Estimated by a model fitted to DFT

{"compound": "4H-SiC", "space_group": "P63mc", "system": "Ti on the Si sublattice next to Sn on the C sublattice", "method": "estimated HSE06", "binding energy associated with Sn_C(0) + Ti_Si(-1) → Sn_C–Ti_Si(-1) [eV]": 0.59}
{"compound": "monoclinic HfO2", "space_group": "P21/c", "system": "Mo on Hf's site next to interstitial Cu", "method": "estimated HSE06", "remark": "shallow levels aren't counted", "location of ε(+1/0) above the valence band edge [eV]": 4.13}
{"compound": "theta-Al2O3", "system": "Ti on Al's site next to interstitial Cu", "method": "surrogate HSE06", "remark": "shallow levels aren't counted", "transition level below conduction band (+3/+2) [eV]": 5.12}
{"compound": "β-Ga2O3", "system": "S_O-Cl_i complex", "method": "ML-HSE06", "binding energy associated with S_O(0) + Cl_i(+1) → S_O–Cl_i(+1) [eV]": 0.29}
{"compound": "α-quartz SiO2", "system": "Ba on Si's site next to Zr on Si's site", "method": "ML-estimated HSE06", "remark": "shallow levels aren't counted", "E(0/-1) − E_VBM [eV]": 2.98}
{"compound": "wurtzite GaN", "system": "1NN complex of interstitial H with the Cl_N substitutional defect", "method": "ML-predicted HSE06", "charge-conserving binding energy for Cl_N(+2) + H_i(+1) → Cl_N–H_i(+3) [eV]": -0.79}
{"compound": "tetragonal ZrO2", "system": "As(i), q = -1", "method": "ML-HSE06", "rate-limiting migration barrier [eV]": 0.92}
{"compound": "beta-Si3N4", "space_group": "P63/m", "system": "P on N's site next to Sn on Si's site", "method": "surrogate HSE06", "remark": "shallow levels aren't counted", "transition level above valence band (+2/0) [eV]": 1.07}